Estimates from a network trained on simulations for known or invented materials.

## Ir(001) on KCl(001) (rock salt structure)
ML-r2SCAN+rVV10 with HSE06 band edges results
n-SBH: 3.19 eV